Properties predicted by machine learning for real and hypothetical materials (not first-principles results):

Q: What does ML-r2SCAN give for crystalline HfZrN2 on amorphous ZrO2 with 4.5 O/nm² between them (remark: a learned potential made the glass; this method failed a lab check)?
A: The effective work function is 3.8 eV.

Task: estimate the ML-r2SCAN result for ordered Cs0.75Na0.25Bi (Cmcm).
Answer: electronic permittivity 10

Q: What does ML-r2SCAN give for AlTeO3F(10-1) surface (P2_1/c) (from the bulk band edges)?
A: The ionization potential is 7.3 eV.

Q: What does ML-r2SCAN give for the a-SiO2/a-HfO2 interface with Th–Ta oxide interlayer (cation ratio 75:25) (remark: a learned potential made the glass; this method failed a lab check; the HfO2 is largely crystalline)?
A: The threshold shift is -0.33 V.

Task: estimate the ML-r2SCAN result for Ni3Sc2Y (P4/mmm).
Answer: predicted band gap 0.0 eV

Task: estimate the ML-r2SCAN result for K2ThB2O6 (R-3m) (at 300 K).
Answer: isotopically pure lattice thermal conductivity 1.5 W/(m K)

Q: What does ML-r2SCAN give for SnBiSr2O6 (P2_1/c)?
A: The predicted band gap is 0.0 eV.

Q: What does ML-r2SCAN+rVV10 give for Li2Cd(SeCN)4·2H2O (C2/c)?
A: The hole mass is 4 m_e.

Task: estimate the ML-HSE06 result for Rb6Se2S (P-31m).
Answer: electronic permittivity 3.2

Task: estimate the ML-r2SCAN result for AuFe in contact with amorphous ZrO2 (remark: a learned potential made the glass).
Answer: unrelaxed work of separation 0.9 J/m²

Task: estimate the ML-r2SCAN+rVV10 result for amorphous Mg46Sn30Ga20Zn4 oxide (remark: a learned potential made the glass).
Answer: density 5.0 g/cm³

Q: What does ML-r2SCAN give for ScSbO4(11-1) surface (P2_1)?
A: The surface energy is 1.3 J/m².

Task: estimate the ML-r2SCAN+rVV10 result for a-As-Sb-Te (29 at.% Sb and 5 at.% Te, balance As) (remark: a learned potential made the glass).
Answer: formation energy 0.1 eV/atom

Task: estimate the ML-r2SCAN+rVV10 result for Pt2KSe3 (R-3m).
Answer: bulk modulus 35 GPa

Task: estimate the ML-r2SCAN result for SnRa4(100) surface (P4/nbm).
Answer: surface energy 0.3 J/m²

Task: estimate the ML model of a dielectric-dependent hybrid with spin–orbit coupling result for LaScO3/SrZr0.75Hf0.25O3 on BaSn0.5Ti0.5O3(001) (remark: this method failed a lab check).
Answer: hole barrier from the first layer into the second 0.5 eV

Task: estimate the ML-r2SCAN result for Sc2CN (R-3m).
Answer: resistivity at 300 K 19 μΩ cm

Q: What does ML-r2SCAN give for Pr2Te4O11 (C2/c)?
A: The bulk modulus is 53 GPa.

Task: estimate the ML-r2SCAN result for KMg4P3O12 (P-1).
Answer: energy of formation -2.8 eV per atom

Task: estimate the ML-r2SCAN+rVV10 result for ordered Cd0.5Hg0.5Te(100) surface (Pmn2_1) (from the bulk band edges).
Answer: ionization potential 5.2 eV

Task: estimate the ML-r2SCAN+rVV10 on a learned potential's paths result for S migration by the interstitial mechanism in TlRhGeS4 (R-3) (path: the easiest).
Answer: migration barrier 0.8 eV

Q: What does ML-r2SCAN give for ZrTi6Sb (Amm2)?
A: The energy of formation is -0.2 eV per atom.

Task: estimate the ML-r2SCAN and HSE06 result for VSrTeO6 (P312).
Answer: electronic permittivity 3.7

Q: What does ML-r2SCAN give for SrZnF4(11-1) surface (P2_1/c)?
A: The ionization potential is 7.8 eV.